Wherever a method is named below, the value is a machine-learned estimate of what it would give, not a calculation or measurement. Some random noise has been added.

Estimated bulk-to-interface transfer energy (dopant energy at the best interface site minus that in the semiconductor) for a single Al atom replacing Si at an interface site in the V3Ge (relaxed from COD 1538974)/Si(111) stack (remark: an idealized interface) (ML-r2SCAN): about -1.1 eV.
Note that the ML-r2SCAN best-site segregation energy for Zn at an interstitial site sitting between the TaC film and the SiGe(110) surface (remark: an idealized interface) is -2.7 eV.
Using ML-r2SCAN, we find that the segregation energy per dopant atom for the Ag/Ge(110) heterointerface hosting vanadium at an interstitial site (remark: an idealized interface) is about -1.9 eV.
The short answer is that the ML-r2SCAN bulk-to-interface segregation energy for substitutional Te where Er5Si3 meets SiGe(001) (remark: an idealized interface) is -2.72 eV.
The ML-r2SCAN dopant segregation energy for an interface between YSi and Ge(001) containing Zn on a host lattice site (remark: an idealized interface) is about -0.95 eV.
For Tm (hcp) on SiGe(001) with an extra Cu atom between lattice sites at the interface (remark: an idealized interface), the dopant segregation energy at the ML-r2SCAN level of theory is about -2.1 eV.
In the case of the Zr interstitial at an interface site in the CuAl/Si(001) stack (remark: an idealized interface), the segregation energy per atom (most stable interface position minus a position inside the semiconductor) from ML-r2SCAN is -2.15 eV.
System: interstitial O at the interface of SiGe(110) with an overlayer of Pd (fcc) (remark: an idealized interface); functional: ML-r2SCAN; interface segregation energy: -0.59 eV.
